Estimates, from a fitted model

For each compound: ML-estimated fundamental band gap [electronvolts]; ML-estimated volume per atom [Å³]
Ca0.9Eu0.1La2S4 is 2.63 23.5
Hf0.2Ti1.8SN2 is 1.54 12.44
Sm2MnHgS6 is 1.57 21.7
LiGdTe2 is 1.74 29.0
YSiO3F is 7.86 12.36
SrLi2SiSe4 (I-42m) is 3.29 23.4
HgCuTeBr is 1.78 28.0
MnO3Pt2 is 1.00 11.82
In6P2O is 0.51 22.8
Ca3Mg9MnCrO16 is 2.95 10.71
La2Ge6H16C4S4O15 is 3.95 12.26
Be4P6N12O (I-43m) is 5.42 10.02
barium yttrium oxide (BaY2O4) is 5.22 15.62
LiNb2I3O13 is 3.35 14.34
Na0.1799In1.008Cu0.766Ag0.0771Te1.969 is 0.94 29.7
Sr3Bi(VO4)3 is 2.64 14.75